Estimates for ideal, clean interfaces

- Ba2Nb5O9(001)/tin(110): ML-predicted r2SCAN+rVV10 separation work 1 J/m^2
- molybdenum monocarbide (10-10)/copper indium oxide (01-12): ML-predicted r2SCAN+rVV10 (remark: this method failed a lab check: work of separation) separation work 1.9 J/m^2
- α-W(110)/indium fluoride (10-14): ML-predicted r2SCAN+rVV10 (remark: this method failed a lab check: work of separation) separation work 2 J/m^2
- Pt2B(0001)/dicalcium germanide (100): ML-predicted r2SCAN+rVV10 (remark: this method failed a lab check: work of separation) separation work 1.8 J/m^2
- zirconium diboride (0001)/boron suboxide (0001): ML-predicted r2SCAN+rVV10 (remark: this method failed a lab check: work of separation) separation work 5 J/m^2
- SrHg(110)/ruthenium(10-11): ML-predicted r2SCAN+rVV10 separation work 2.6 J/m^2
- Cr3C(001)/SrPd5(10-10): ML-predicted r2SCAN+rVV10 separation work 5 J/m^2
- yttrium oxyfluoride (0001)/strontium zinc oxide (001): ML-predicted r2SCAN+rVV10 separation work 1.5 J/m^2
- TiIr3(100)/YPt2(100): ML-predicted r2SCAN+rVV10 separation work 4.4 J/m^2
- calcium(001) on top of Ti-terminated Ti2SC(0001): ML-predicted r2SCAN+rVV10 (remark: this method has passed no lab check, and failed one on pairs that react) ideal work of separation (W_sep) 1.9 J/m^2
- titanium dioxide (100) (P4_2/mnm)/BaAgP(10-10): ML-predicted r2SCAN+rVV10 separation work 0.5 J/m^2
- Pd13Te3(100)/indium arsenide (100): ML-predicted r2SCAN+rVV10 (remark: this method failed a lab check: work of separation) separation work 2.6 J/m^2
- aluminum(110)/thorium monotelluride (110): ML-predicted r2SCAN+rVV10 separation work 1.7 J/m^2
- beryllium(0001)/AlGaN2(110) [wurtzite (10-10)]: ML-predicted r2SCAN+rVV10 (remark: this method failed a lab check: work of separation) separation work 2 J/m^2
- molybdenum monocarbide (10-10)/lanthanum lutetium oxide (001): ML-predicted r2SCAN+rVV10 (remark: this method failed a lab check: work of separation) separation work 1.8 J/m^2
- AlGaAs2(100) [zincblende (110)]/InGaO3(11-20): ML-predicted r2SCAN+rVV10 separation work 1.7 J/m^2